Estimates, from a fitted model

# ML-estimated atomic volume Ω [Å³]; ML-estimated enthalpy of formation from the elements [eV/atom]; ML-estimated Debye temperature [K]; ML-estimated melting temperature [K]
Pt1 Si1 Y1 | 18.38 -1.22 303 2029
Gd2.18Ga5.82O12 | 11.78 -2.69 472 1956
Mg2Co2Ga2N | 13.17 -0.45 434 1246
Cu2 Ta1 | 13.64 -0.01 333 1535
Tm0.6Y1.4In | 27.9 -0.52 214 1597
C6.5Ti6.5H14N2O6 | 9.63 -1.05 462 844
Ir1 Ru3 | 13.66 -0.04 499 2515
Cl1 Co1 Dy1 O6 Te2 | 16.12 -1.82 270 1190
Mo1 Na2 O6 S1 | 14.08 -1.92 331 852
KAg0.8Cl0.2P2O6 | 14.90 -2.19 320 915
C4 O4 Te1 | 15.30 -0.56 210 509
Fe3 K2 Re1 Se6 | 25.2 -0.68 169 1110
Bi11 Cu1 Hf2 Sm6 | 28.0 -0.79 175 1501
Al3 Cs3 I18 Tm2 | 44.5 -1.31 97.9 728
Au2 Sn2 Tb1 | 22.5 -0.57 176 1255
CsLaGeSe4 | 32.1 -1.38 159 1249
Cs1 Ge2 O25 P6 Ti3 | 13.70 -2.62 493 1260
K1 O16 Ta3 Te4 | 15.44 -2.08 281 1318
Tb2GaH15C5Cl4 | 12.69 -0.58 250 510
Fe6 I1 K1 Li2 O10 | 13.79 -1.75 396 1384
Na3Sb4SO14 | 12.69 -1.77 433 1256
Ga2 H10 Li1 Na1 O2 | 10.72 -0.52 342 477
Ir4 Pr1 Sb12 | 23.9 -0.46 247 1502
Ge0.05Ir0.95La1.2O7.35Sr2.7 | 14.57 -2.66 356 1931